Estimated by a model fitted to DFT

surrogate r²SCAN+rVV10 predicts that the orthorhombic RuB2(001)/hexagonal YCu5(11-21) interface has a W_sep of 3.96 J m-2.
surrogate r²SCAN+rVV10 predicts that the orthorhombic LiC(101)/tetragonal TbAsO4(100) interface has a W_sep of 0.63 J m-2.
surrogate r²SCAN+rVV10 gives Fd-3m Ge(100) on Pbam PbZrO3(100) a W_sep of 0.69 J m-2.
surrogate r²SCAN+rVV10 predicts that the cubic HfC(100)/orthorhombic BaH2(001) interface (remark: this method failed a lab check: work of separation) has a W_sep of 0.84 J m-2.